% Mn3H7CO7: ML-estimated volume per atom = 9.25 Å^3
The ML-estimated average volume per atom of NiCsC3N3 is usually quoted as 18.7 Å^3.